| Formula | Symmetry | Case | Functional | Remark | Result |
|---|---|---|---|---|---|
| KTaO<sub>3</sub>/K<sub>x</sub>Na<sub>1−x</sub>TaO<sub>3</sub> (x = 0.5) interface on a (001) La<sub>0.5</sub>Bi<sub>0.5</sub>Ga<sub>0.75</sub>Sc<sub>0.25</sub>O<sub>3</sub> substrate | - | - | an ML model of a dielectric-dependent hybrid+SOC | this method failed a lab check | VBO (first layer relative to the second layer) 0.0 eV |
| trigonal Ba<sub>2</sub>SrY<sub>3</sub>Cu<sub>3</sub>Rh<sub>3</sub> | P-31m, #162 | - | ML-DFT (r2SCAN) | - | ħω_p 2.9 eV |
| triclinic CaZn<sub>4</sub>Sn<sub>5</sub>O<sub>15</sub> | P-1, #2 | - | ML-r²SCAN+U and HSE06 | - | ε(0) 15 |
| orthorhombic ScRh<sub>2</sub>Sn<sub>2</sub>(001) | Pmmn, #59 | - | ML-DFT (PBEsol) | - | surface energy 1.2 J/m2 |
| monoclinic KAl<sub>8</sub>Ag<sub>7</sub>Se<sub>4</sub>O<sub>12</sub> | C2, #5 | - | ML-HSE06, on the structure from r²SCAN | - | high-frequency dielectric constant (HSE06) 4.0 |
| trigonal Ho<sub>3</sub>Tm<sub>2</sub>O<sub>6</sub> | P31m, #157 | - | ML-DFT (r2SCAN) | 4f levels left out | estimated band gap 0.0 eV |
| monoclinic Na<sub>2</sub>ZrTiCu<sub>2</sub>Se<sub>6</sub> | Cc, #9 | - | ML-hybrid DFT (HSE06) | - | optical dielectric constant 7.7 |
| monoclinic Sr<sub>2</sub>Ta<sub>8</sub>Tl<sub>9</sub>Cu<sub>11</sub>S<sub>32</sub> | C2, #5 | - | ML-r²SCAN+rVV10 | - | hole effective mass m<sub>p</sub>* 4 m0 |
| amorphous SiO<sub>2</sub>/HfO<sub>2</sub> with a mixed-oxide dipole layer (75% Nd, 25% Ge) | - | - | ML-DFT (r2SCAN) | a learned potential made the glass; this method failed a lab check; the HfO2 is largely crystalline | threshold-voltage change (ΔV<sub>TH</sub>) -0.46 V |
| orthorhombic TiSn<sub>3</sub>O<sub>8</sub> | Immm, #71 | point defect Ga<sub>Sn</sub>, in the growth that favours it most | ML-r²SCAN with HSE06 band edges | further charges may be stable | defect formation energy E^f for a mid-gap Fermi level 0.7 eV |
| CaLaAg | P-6m2 | - | ML-DFT (r2SCAN) | - | estimated band gap 0.0 eV |
| triclinic RbInAs<sub>2</sub>O<sub>7</sub>(100) | P-1, #2 | from the bulk band edges | ML-hybrid DFT (HSE06) | - | VBM depth below vacuum 8.5 eV |